Machine-learning estimates, not calculations

* beta-Si₃N₄, Si-site Zr paired with Si-site P: ML-predicted DFT-HSE06 (remark: shallow levels aren't counted) ε(+/-) − Ev 3.65 eV
* diamond (C), native C interstitial paired with a Si substitutional: estimated DFT-HSE06 association energy (n-type limit, EF = Ec, positive if bound) 2.79 eV
* SiC (F-43m), As migration by the vacancy mechanism, 3C, on C's site, paired with a vacancy of C, charge +2: ML-estimated DFT-r2SCAN migration barrier 6.01 eV
* 2H-MoS₂ (P6₃/mmc, No. 194), Mo-site Sr paired with Mo-site Ga: estimated DFT-HSE06 (remark: shallow levels aren't counted) ε(0/-) − Ev 0.29 eV
* diamond-cubic Si, migration of the H(Si)–v(Si) pair, doubly negative: ML-predicted DFT-r2SCAN migration barrier 1.93 eV
* HfSiO₄ (I4₁/amd, No. 141), Ni at an interstitial site paired with C at an interstitial site: ML-estimated DFT-HSE06 (remark: shallow levels aren't counted) ε(2-/3-) − Ev 6.84 eV
* zinc blende Si₀.₅Ge₀.₅, Ge-site Pt paired with Ge-site H, ordered alloy: ML-DFT-HSE06 association energy ((H(Ge)–Pt(Ge))⁻ from H(Ge)⁻ + Pt(Ge)⁰, positive if bound) 0.9 eV
* monoclinic ZrO₂ (P2₁/c, No. 14), Be at an interstitial site paired with O-site As: ML-predicted DFT-HSE06 association energy ((As(O)–Beᵢ)⁻ from As(O)⁻ + Beᵢ⁰, positive if bound) 0.57 eV
* InGaZnO4 (P2/m), Fe on Ga's site next to Zr on Ga's site, an ordered alloy: ML-predicted DFT-HSE06 association energy (neutral pair from neutral constituents, positive if bound) 0.82 eV
* bixbyite In2O3 (Ia-3), Cd on In's site next to Hf on In's site: ML-estimated DFT-HSE06 (remark: shallow levels aren't counted) ε(+/0) − Ev 0.41 eV
* Ge-I, Pd substitutional paired with a N substitutional: ML-predicted DFT-HSE06 association energy ((N(Ge)–Pd(Ge))⁰ from N(Ge)⁰ + Pd(Ge)⁰, positive if bound) 1.32 eV
* wurtzite AlN (P63mc), Si on N's site next to Sn on Al's site: estimated DFT-HSE06 association energy ((Si(N)–Sn(Al))⁴⁺ from Si(N)³⁺ + Sn(Al)⁺, positive if bound) -0.48 eV
* tetragonal SnO, interstitial Ag diffusion, doubly positive: ML-estimated DFT-r2SCAN migration barrier 0.62 eV
* h-BN (P63/mmc), Mg on B's site next to interstitial Cr: ML-estimated DFT-HSE06 (remark: shallow levels aren't counted) Ec − ε(+/0) 2.37 eV
* InP (F-43m), C migration by the vacancy mechanism, zinc-blende, on In's site, paired with a vacancy of In, charge -2: ML-predicted DFT-HSE06 migration barrier 3.41 eV
* cubic ZnSe, K at an interstitial site paired with Zn-site Ti: ML-estimated DFT-HSE06 association energy ((Ti(Zn)–Kᵢ)³⁺ from Ti(Zn)²⁺ + Kᵢ⁺, positive if bound) -0.72 eV